These notes report only estimates from a machine-learned model of what the named methods would give, not calculations or measurements. Some random noise has been added.

According to ML-HSE06 hybrid DFT, the total association energy (energy released when the vacancy and all dopants come together, all species neutral) for the S2GeV cluster in diamond cubic Si (Fd-3m) equals 5.9 eV.
The predicted pair binding energy (energy released on pairing) for neutral pair from neutral constituents for a palladium–iron defect pair (Pd_{i}–Fe_{N}) in Si2N2O (Cmc21, No. 36), using ML-HSE06 hybrid DFT, is 4.3 eV.
ML-r2SCAN meta-GGA puts the interfacial dopant segregation energy for the gallium-on-Si substitution at the junction of YC2 and Si(110) (remark: an idealized interface) at about -1.1 eV.
Density functional theory with ML-r2SCAN meta-GGA puts the interface segregation energy (lowest-energy interface site minus semiconductor bulk site) for a substitutional germanium atom at the plane of contact between HfIr3 (relaxed from COD 1522740) and Si(001) (remark: an idealized interface) at 0.3 eV.
Density functional theory with ML-r²SCAN+rVV10 puts the work of separation (relaxed, with the impurity staying on whichever surface gives the lower energy) for an interface holding an amount of phosphorus equivalent to 3/4 ML between Sn(100) and Mo2N(101) (anti-anatase type) (remark: this method has passed no lab check, and failed one on pairs that react) at 0.7 J m-2.
With the ML-HSE06 hybrid DFT functional, the binding energy (positive if they attract) (between neutral defects) for the complex formed by the iron interstitial and fluorine replacing oxygen (Fe(i)–F(O)) in o-hafnium dioxide (Pca21) works out to about 0.6 eV.
For an extra scandium atom between lattice sites at the interface of Ni5Ga3 (relaxed from COD 1523251) on Si(111) (remark: an idealized interface), we find the ML-r2SCAN meta-GGA interface segregation energy (referenced to the dopant inside the semiconductor, negative if the best interface site attracts it) to be -3.28 eV.
The ML-HSE06 hybrid DFT value of the Eb (neutral pair from neutral constituents, energy released on pairing) for Sn on Si's site next to interstitial Nb in diamond cubic Si (Fd-3m) is 0.5 eV.
When the F_Si–Li_i pair in diamond cubic Si (Fd-3m) is treated with ML-HSE06 hybrid DFT, the binding energy for neutral defects (energy released on pairing) is about 1.75 eV.
Here the stepwise interstitial binding energy for the complex formed when one zirconium atom in an interstitial position joins the Be4V complex in α-Ge (remark: all defects neutral) is given by ML-HSE06 hybrid DFT as 2.5 eV.
Modelling an interface holding 1/3 ML of titanium between Cd(0001) and LiNbO3(11-20) (lithium niobate type) (remark: not checked against measurements) with ML-r2SCAN meta-GGA, one finds that the relaxed interfacial work of separation is 0.7 J m-2.
